At the ML-r2SCAN+rVV10 with HSE06 band edges level, MoSe2(0001) with a PtS(101) overlayer shows a valence-band edge of PtS above that of MoSe2 of -0.05 eV. According to ML-DFT (r2SCAN), trigonal Au3Ag3CuAl5 (P-31m, no. 162) has a plasma frequency of 6.24 eV. At the ML-r2SCAN+rVV10 with HSE06 band edges level, the NbSe2/monolayer HfS2 contact (remark: this method failed a lab check) shows a barrier height ΦBn of 0.83 eV. According to ML-HSEsol, monoclinic Ti2K2S5 (C2/c, no. 15) has a predicted bandgap energy of 2.02 eV.